Machine-learning estimates, not calculations

[surrogate r²SCAN+rVV10] Pnma TiSi (001)/P-6m2 LiPd (0001): ideal work of separation = 3.2 J/m^2
[surrogate r²SCAN+rVV10] I4/mcm Ir3Si (001)/P-3m1 CaMg2As2 (0001) (remark: this method failed a lab check: work of separation): ideal work of separation = 2.2 J/m^2
[surrogate r²SCAN+rVV10] Im-3m Nb (100)/R-3m KYS2 (10-14) (remark: this method failed a lab check: work of separation): ideal work of separation = 1.2 J/m^2
[surrogate r²SCAN+rVV10] Fm-3m HoAs (100)/P6_3/mmc Al5C3N (0001) (remark: this method failed a lab check: work of separation): ideal work of separation = 0.8 J/m^2
[surrogate r²SCAN+rVV10] R-3m RbSmSe2(10-14) on P42/mmc PtS(110): ideal work of separation = 0.8 J/m^2
[surrogate r²SCAN+rVV10] Im-3m Na (110)/C2/c CaAl4O7 (100) (remark: this method failed a lab check: work of separation): ideal work of separation = 0.7 J/m^2
[surrogate r²SCAN+rVV10] R-3c LaCuO3 (01-12)/I4_1/a CaZnF4 (001) (remark: this method failed a lab check: work of separation): ideal work of separation = 1.4 J/m^2
[surrogate r²SCAN+rVV10] P-3m1 Sc2C(01-11) on Fm-3m PbSe(110) (remark: this method failed a lab check: work of separation): ideal work of separation = 1.8 J/m^2
[surrogate r²SCAN+rVV10] Cmcm ZrSi (010)/Cmcm Ta3N5 (110) (remark: this method failed a lab check: work of separation): ideal work of separation = 1.7 J/m^2
[surrogate r²SCAN+rVV10] F-43m BN (110)/Pnma InSbS3 (001): ideal work of separation = 0.4 J/m^2
[surrogate r²SCAN+rVV10] Fm-3m Pt (110)/Fd-3m MgSc2S4 (110) (remark: this method failed a lab check: work of separation): ideal work of separation = 2.2 J/m^2
[surrogate r²SCAN+rVV10] Pnma PtGe(011) on Pm-3m ZrRh3(100): ideal work of separation = 3.4 J/m^2
[surrogate r²SCAN+rVV10] Cmcm BaPd(010) on P63/mmc Lu(10-10): ideal work of separation = 1.6 J/m^2
[surrogate r²SCAN+rVV10] Fm-3m CaSe(100) on P-4m2 AlInP2(001) [zincblende (100)]: ideal work of separation = 0.9 J/m^2
[surrogate r²SCAN+rVV10] I4/mmm Pt2Si(101) on R3m CsGeI3(11-20) (remark: this method failed a lab check: work of separation): ideal work of separation = 0.8 J/m^2
[surrogate r²SCAN+rVV10] P42/mnm IrO2(100) on P6/mmm FeSn(10-10): ideal work of separation = 3.1 J/m^2
[surrogate r²SCAN+rVV10] Co2Si-type Ni2Si (210)–RuAl (110) interface (remark: this method has passed no lab check, and failed one on pairs that react): ideal work of separation = 4.1 J/m^2
[surrogate r²SCAN+rVV10] Pbcn Mo2C (010)/Fd-3m LaNi2 (110): ideal work of separation = 3.7 J/m^2
[surrogate r²SCAN+rVV10] Fm-3m La(111) on F-43m CdTe(110) (remark: this method failed a lab check: work of separation): ideal work of separation = 1.7 J/m^2
[surrogate r²SCAN+rVV10] Pm-3n V3Si (110)/Fm-3m LaTe (100): ideal work of separation = 2 J/m^2
[surrogate r²SCAN+rVV10] Fd-3m HfMo2 (110)/R-3m RbLaS2 (10-14) (remark: this method failed a lab check: work of separation): ideal work of separation = 1.6 J/m^2
[surrogate r²SCAN+rVV10] I4/mcm W5Si3(100) on P6/mmm YB2(10-11): ideal work of separation = 2.8 J/m^2
[surrogate r²SCAN+rVV10] P6_3/mcm Hf5Ge3 (10-11)/P-3m1 Ni2In3 (0001): ideal work of separation = 2.5 J/m^2
[surrogate r²SCAN+rVV10] Pm-3m Ti3AlN (111)/Pm-3m SrHg (111): ideal work of separation = 2.2 J/m^2